Estimates from a network trained on simulations (not first-principles results):

Ba8Sb3P7 (P2_1/c, No. 14), barium-site vacancy (VBa), in the growth that favours it most | ML-r²SCAN+rVV10 with HSE06 band edges (remark: further charges may be stable) | formation energy for EF in the middle of the band gap: 2.0 eV
Fe2Al4Ti3Mg3O18 (P2_1/m, No. 11), titanium vacancy diffusion, ion charge: 2, path: the easiest | ML-HSE06 on a learned potential's paths | migration energy ΔEm: 2.2 eV
Ni with Re in solid solution (900 K) | ML-r²SCAN | grain boundary segregation free energy: -0.2 eV
GeS2 (I-42d, No. 122), germanium-site vacancy (VGe), in the growth that favours it most | ML-r²SCAN with HSE06 band edges (remark: further charges may be stable) | formation energy for EF in the middle of the band gap: 1.9 eV